Estimated by a model fitted to DFT

estimated HSE06 predicts that C on O's site next to N on O's site in rhombohedral LaAlO3 (R-3c) has a binding energy (positive if they attract) (Fermi level at mid-gap) of 2.31 eV.

estimated HSE06 predicts that the H interstitial as a nearest neighbour of Li at an interstitial site in 2H-WS2 (P63/mmc) has a binding energy of the complex formed via H_i(-1) + Li_i(+1) → H_i–Li_i(0) of 1.11 eV.

surrogate HSE06 gives the first-neighbour pair formed by the P_N substitutional defect and a single As atom replacing N in beta-Si3N4 a Fermi-level-dependent binding energy at the valence band's top of 0.43 eV.

surrogate HSE06 predicts that a complex of the Nb-on-Hf substitution and one Mn atom in an interstitial position at nearest-neighbour separation in monoclinic HfO2 (P21/c) has a binding energy of the pair in charge state -2 of 0.23 eV.

ML-estimated HSE06 gives In on the Cu sublattice with interstitial Co as its nearest neighbour in cuprite Cu2O a complex binding energy, In_Cu(+1) + Co_i(+1) → In_Cu–Co_i(+2) of -0.58 eV.

surrogate HSE06 gives a single P atom replacing O adjacent to the Y_Ge substitutional defect in α-quartz GeO2 a pair binding energy (P_O(+1) + Y_Ge(-1) → P_O–Y_Ge(0)) of 1.52 eV.

ML-predicted HSE06 gives a nearest-neighbor pair of In at a Zn site and Ga in place of one Zn atom in zinc-blende ZnSe a complex binding energy with E_F at mid-gap of -0.24 eV.

ML-HSE06 gives La on the Zr site beside Ba at a Zr site in monoclinic ZrO2 a binding energy for Ba_Zr(0) + La_Zr(0) → Ba_Zr–La_Zr(0) of 0.63 eV.

estimated HSE06 predicts that the Na_i-Na_i pair in diamond cubic Si (Fd-3m) has a binding energy at E_F = the valence band's top of -0.36 eV.

ML-HSE06 predicts that Sc on the Hf sublattice next to interstitial Li in Hf0.5Zr0.5O2 in hafnia's polar orthorhombic form, with Hf and Zr in alternate (001) planes has a binding energy with pair and constituents neutral of 4.99 eV.

ML-HSE06 gives a nearest-neighbor pair of an extra, interstitial lithium atom and indium at a carbon site in diamond (C) a binding energy when E_F lies at mid-gap of 2.3 eV.

ML-HSE06 predicts that Ge on Sc's site next to interstitial F in C-type Sc2O3 has a binding energy (attraction positive) for Ge_Sc(+1) + F_i(+1) → Ge_Sc–F_i(+2) of 0 eV.

estimated HSE06 gives Sb on In's site next to Zr on Zn's site in InGaZnO4 (P2/m) (an ordered alloy) an energy released by the reaction Sb_In(+2) + Zr_Zn(+2) + e⁻ → Sb_In–Zr_Zn(+3) of -0.86 eV.

ML-HSE06 gives F on Si's site next to Ge on Si's site in 3C-SiC (F-43m) a neutral-state association energy of 0.27 eV.

estimated HSE06 predicts that a complex of Li substituting for Zn and a single Cu interstitial at nearest-neighbour separation in wurtzite ZnO has a binding energy for all-neutral constituents of 3.46 eV.

estimated HSE06 gives Sb occupying one Ga site immediately neighbouring In occupying one Ga site in wurtzite GaN (P63mc) a charge-neutral pair binding energy of -0.01 eV.

estimated HSE06 gives Al on Zn's site next to Sc on Zn's site in zinc-blende ZnTe a neutral complex dissociation energy of 0.78 eV.

estimated HSE06 predicts that a complex of copper substituting for silicon and an iron interstitial in SiGe, ordered as zinc blende (the real alloy is random) has a binding energy (positive if they attract) (Cu_Si(-1) + Fe_i(+1) → Cu_Si–Fe_i(0)) of 0.86 eV.

ML-estimated HSE06 gives Ge on Al's site next to Sr on Al's site in wurtzite AlN a binding energy for all-neutral constituents of 4.67 eV.

surrogate HSE06 gives a single Mg atom replacing Ga and Sc occupying one Ga site on neighbouring sites in β-Ga2O3 a reaction energy gain for Mg_Ga(+1) + Sc_Ga(0) → Mg_Ga–Sc_Ga(+1) of 0.11 eV.

surrogate HSE06 predicts that interstitial Cr beside Te on the O site in bixbyite In2O3 (Ia-3) has a defect-pair binding energy for Te_O(0) + Cr_i(+1) → Te_O–Cr_i(+1) of 0.32 eV.

ML-HSE06 gives a Mo_Y substitution next to Zr replacing an Y atom in bixbyite Y2O3 a binding energy (positive if they attract) (Mo_Y(+2) + Zr_Y(+1) → Mo_Y–Zr_Y(+3)) of -0.27 eV.

ML-HSE06 gives the nearest-neighbour pair of N substituting for O and Mn occupying one Sn site in rutile SnO2 a neutral complex dissociation energy of 0.29 eV.

ML-HSE06 gives Zr at a site normally held by Al and Ni at an interstitial site on neighbouring sites in alpha-Al2O3 a binding energy (positive if they attract) (Zr_Al(+1) + Ni_i(+1) → Zr_Al–Ni_i(+2)) of -0.27 eV.